ML estimates for known or invented materials (not simulated directly)

compound	space group	theory	compression modulus [GPa]
monoclinic intermetallic IrPt	C2/m	ML-r²SCAN	317